Ge5Mn3 [P63/mcm, #193] was studied in ML-r2SCAN+rVV10, where its energy change from FM to the most stable non-FM ordering equals -11 meV per magnetic atom.

Within ML-DFT-r2SCAN, Ra3CdBi3H2O11 [P-1, #2] is found to have a gravimetric heat capacity at constant volume (298 K) of 0.255 J/(g K).